# Machine-learning estimates for materials that may not exist

NH4LiSO4 (Pna21, orthorhombic), (110) surface plane, from the bulk band edges by ML-r2SCAN → ionization energy 6.67 eV
LiPdCrO4 (Imma), (031) surface, from the bulk band edges by ML-r2SCAN+U → ionization energy 5.59 eV
Y2SiO4(CO3) (P-1, triclinic), (10-1) surface plane, from the bulk band edges by ML-r2SCAN → ionization energy 7.27 eV
Na2HfF6 (P321, trigonal), (10-10) surface plane, from the bulk band edges by ML-HSE06 → ionization energy 10.29 eV
NaBiO2 (R-3m), (0001) surface, from the bulk band edges by ML-r2SCAN+U → ionization energy 2.87 eV
LiZn2InTe4 (I-42m, tetragonal), (101) surface plane, from the bulk band edges by ML-r2SCAN+rVV10 → ionization energy 5.54 eV
Y2OSe2 (P21/c, monoclinic), (100) surface plane, from the bulk band edges by ML-HSE06 → ionization energy 5.44 eV
MnPSe3 (C2/m), (001) surface, from the bulk band edges by ML-r2SCAN+rVV10 → ionization energy 5.71 eV
Ga3O3(PO4) (R3m), (11-20) surface, from the bulk band edges by ML-r2SCAN → ionization energy 8.53 eV
AgAl2AsTe2 (I-4m2, tetragonal), (001) surface plane, from the bulk band edges by ML-HSE06 → ionization energy 4.73 eV
NaBa2AgO4 (P4/mmm, tetragonal), (100) surface plane, from the bulk band edges by ML-r2SCAN → ionization energy 3.50 eV
CsRb2GaO3 (C2/m, monoclinic), (40-1) surface plane, from the bulk band edges by ML-r2SCAN → ionization energy 2.97 eV
As2S3 (C2/m, monoclinic), (20-1) surface plane, from the bulk band edges by ML-r2SCAN+rVV10 → ionization energy 5.54 eV
Ba(OCN)2 (C2/c, monoclinic), (11-1) surface plane, from the bulk band edges by ML-HSE06 → ionization energy 6.94 eV
Ba2SeS (P4/mmm, tetragonal), (110) surface plane, from the bulk band edges by ML-HSE06 → ionization energy 4.91 eV
Cs10Pt5Cl12F8 (P4/mmm, tetragonal), (100) surface plane, from the bulk band edges by ML-r2SCAN+rVV10 → ionization energy 4.19 eV